Machine-learning estimates, not calculations

Formula	Method	Remark	Work of separation [J/m²]
Ba3V2O8 (0001) grown on Ba5Nb4O15 (0001)	estimated r²SCAN+rVV10	-	1.5
NiS (10-11) grown on WC (11-20)	estimated r²SCAN+rVV10	-	3.3
Au (100) grown on BaCu2O2 (001)	estimated r²SCAN+rVV10	this method failed a lab check: work of separation	1.4
Fm-3m LaMg3(111) on I-42m V3S(110)	estimated r²SCAN+rVV10	-	2.2
FePt (100) grown on Ti5Si3 (0001)	estimated r²SCAN+rVV10	-	4.5
HfW2 (111) grown on Co2AlSi2 (0001)	estimated r²SCAN+rVV10	-	4.4
Pm-3m TiTc(100) on P4/nmm HfSiS(001)	estimated r²SCAN+rVV10	-	2.2
Mn2Au (110) grown on Mo3B2 (110)	estimated r²SCAN+rVV10	-	3.9
Ni3Si (110) grown on ZnSnF6 (01-12)	estimated r²SCAN+rVV10	this method failed a lab check: work of separation	0.9
P63/m Nb3Se4(10-10) on R-3m Pt3Te4(0001)	estimated r²SCAN+rVV10	-	1
BeF2 (10-11) grown on FeSi (100)	estimated r²SCAN+rVV10	-	0.8
Pd (111) grown on RbTmS2 (0001)	estimated r²SCAN+rVV10	this method failed a lab check: work of separation	0.5
AlSb (111)B grown on hexagonal CdSe (0001)B	estimated r²SCAN+rVV10	-	1
RbI (100) grown on ZrSe3 (001)	estimated r²SCAN+rVV10	-	0.2
Rh2P (110) grown on KNdTe2 (10-14)	estimated r²SCAN+rVV10	this method failed a lab check: work of separation	1.2
PdHg (110) grown on Ba2Bi2O5 (10-1)	estimated r²SCAN+rVV10	this method failed a lab check: work of separation	0.6
CaCN2 (01-12) grown on AuBr (001)	estimated r²SCAN+rVV10	-	0.3
Ni2In3 (0001) grown on LaYO3 (110)	estimated r²SCAN+rVV10	this method failed a lab check: work of separation	1
TbMg (110) grown on RhSi (110)	estimated r²SCAN+rVV10	-	2.9
TiN (100) grown on ScRh3 (110)	estimated r²SCAN+rVV10	-	2.8
I4/m Ti5Se4(100) on Fd-3m MgCu2(110)	estimated r²SCAN+rVV10	-	1.2
Ca (001) deposited on ζ-Fe2N-type Mo2C (101)	estimated r²SCAN+rVV10	this method has passed no lab check, and failed one on pairs that react	2.3
Pt2Si3 (0001) grown on RuSi (100)	estimated r²SCAN+rVV10	this method failed a lab check: work of separation	3.2
HoHg (100) grown on cubic ZrO2 (111)	estimated r²SCAN+rVV10	this method failed a lab check: work of separation	2